Formula	Symmetry	System	Functional	Defect formation energy [eV]
NaGaO2	Pna21	neutral O vacancy, O-rich	ML-r2SCAN	4.57